# A fitted model's guesses for materials that may not exist (not simulated directly)

ML-DFT (r2SCAN) run on orthorhombic V2WMn in Immm finished: estimated E_g = 0.00 eV
ML-hybrid DFT (HSE06) run on CsCaH3 in R-3m finished: ion-clamped dielectric constant = 3.11
ML-HSE06 + SOC run on junction between In0.5Al0.5P and In0.125Al0.875As0.9375P0.0625 on InP(001) (remark: this method failed a lab check) finished: band offset VBM(In0.5Al0.5P) − VBM(In0.125Al0.875As0.9375P0.0625) = -0.21 eV
ML-DFT (r2SCAN) run on Rb2Na12Te7 in R-3, temperature: 300 finished: isotope-pure κ_ph at room temperature, averaged over directions (BTE, r2SCAN) = 0.81 W m-1 K-1
ML-r²SCAN+rVV10 run on cubic Ta2TiNbS8 in F-43m finished: estimated E_g = 0.00 eV
ML-DFT (r2SCAN) run on monoclinic Ti6CoNi5 in C2/m, Ni–Co exchange defect, charge: 0 finished: ΔE for site exchange of a nearby atom pair = -0.16 eV
ML-DFT (r2SCAN) run on HfRh on AlP(110) finished: interfacial energy = 0.46 J/m²
ML-DFT (PBEsol) run on CrGa5 in P-1, (101) surface finished: work function Φ = 4.32 eV
ML-DFT (r2SCAN) run on cubic Ag (metallic silver) in Fm-3m, Fe in dilute solid solution finished: enthalpy of solution from the pure element = 1.23 eV
ML-r²SCAN+rVV10 with HSE06 band edges run on orthorhombic BaZrSe3 (barium zirconium selenide) in Pnma, antisite zirconium on the barium sublattice (remark: further charges may be stable) finished: transition level ε(0/+) measured from the VBM = 1.07 eV
ML-r²SCAN+rVV10 run on amorphous Ge51S43Zn6 (remark: a learned potential made the glass) finished: energy of formation ΔE_f = -0.16 eV/atom
ML-hybrid DFT (HSE06) run on amorphous Y2O3-doped Al2O3 (6 mol% Y2O3) (remark: a learned potential made the glass) finished: estimated E_gap (incl. tail states) = 5.23 eV
ML-r²SCAN+rVV10 with HSE06 band edges run on monoclinic As2S3 (arsenious sulfide) in P2_1/c, oxygen atom occupying an arsenic lattice site, in the growth limit that most favours this defect (remark: further charges may be stable) finished: defect formation energy at mid-gap = 1.56 eV
ML-DFT (r2SCAN) run on hexagonal Ti3Sn in P6_3/mmc finished: intrinsic resistivity at 300 K = 77 μΩ·cm
ML-r²SCAN+rVV10 with HSE06 band edges run on C2/c ZnSiO3 (110)/F-43m BeS (110) heterostructure finished: band offset VBM(ZnSiO3) − VBM(BeS) = -1.88 eV
ML-r²SCAN+rVV10 run on amorphous B2O3-La2O3-Y2O3 (31 mol% La2O3 and 7 mol% Y2O3, balance B2O3) (remark: a learned potential made the glass) finished: modulus of elasticity = 69 GPa